Surrogate-model predictions

| formula | functional | remark | result |
|---|---|---|---|
| palladium(001)/zinc gallate (001) stack | ML-r2SCAN+rVV10 | this method failed a lab check: a work of adhesion's change between two substrates | interfacial cleavage energy 1.45 J m-2 |
| cubic yttrium hexaboride (110) on top of pyrite-type platinum diarsenide (100) | ML-r2SCAN+rVV10 | this method failed a lab check: work of separation | work of separation (WoS) 2.06 J m-2 |